Estimated by a model fitted to DFT

## monoclinic HfO2, complex of K at a Hf site and N at an O site
ML-HSE06 results
remark: shallow levels aren't counted
position of the 0/-2 level above the VBM: 2.53 eV